None of the values below was calculated or measured; each is a machine-learned estimate of what the named method would yield. Some random noise has been added.

Applied to interstitial vanadium paired with a sodium substitutional on silicon in zinc blende Si0.5Ge0.5 (ordered alloy), ML-estimated HSE06 gives the E_b for neutral defects (isolated defects minus complex) as 2.73 eV.
The predicted pair binding energy (positive = bound) for neutral defects for a vacancy of Se next to interstitial Mn in zinc-blende ZnSe (F-43m), using ML-estimated HSE06, is 2.2 eV.
ML-estimated HSE06 binding energy (positive if they attract) (between neutral defects) for a Mg substitutional on Zn adjacent to a Ti substitutional on In in monoclinic IGZO (P2/m, no. 10, ordered alloy structure): 0.8 eV.
With exchange and correlation described by ML-estimated HSE06, the pair binding energy (energy cost of separating the pair) for neutral pair from neutral constituents for the As–Cu complex (As(Ge)–Cu(i)) in zincblende GeSi (ordered alloy structure) is 0.5 eV.
ML-estimated r2SCAN puts the relaxed work of adhesion for TaN (001) (rock salt type) coated with Mo (110), with 2.1 magnesium atoms per square nanometre at the boundary (remark: not checked against measurements) at 2.35 J/m^2.
With exchange and correlation described by ML-estimated HSE06, the pair binding energy (positive if bound) for neutral defects for a vacancy of Zr next to Ag on Si's site in ZrSiO4 (I41/amd) is 1.88 eV.
